Mg8PtSi2 [C2/m] / ML-r2SCAN / density: 3.46 g/cm³
Zn2P2S7 [C2] / ML-rev-vdW-DF2 / density: 2.91 g/cm³
orthorhombic Cu5Ru6Y [Cmmm] / ML-r2SCAN / density: 10.1 g/cm³
Cs4TlI5 [I4] / ML-rev-vdW-DF2 / density: 4.36 g/cm³
Na2TaH2IO8 [C2/c] / ML-r2SCAN / density: 4.76 g/cm³
tetragonal SnCd2SiN4 [I-4] / ML-r2SCAN / density: 6.62 g/cm³
LaKHgGeTe4 [C2/c] / ML-r2SCAN+rVV10 / density: 5.62 g/cm³
MgMnPt4Ga2 [C2/m] / ML-r2SCAN / density: 13.9 g/cm³